Estimated by a model fitted to DFT

ML-predicted r2SCAN+rVV10 run on Pd(111) deposited on SiO2(110) (rutile structure) (remark: this method failed a lab check: a work of adhesion's change between two substrates) finished: work of separation = 0.92 J/m²